Compound	Space group	Theory	Predicted VBM–CBM gap [eV]
tetragonal NbV2Mo3	P4/mmm	ML-r²SCAN	0.00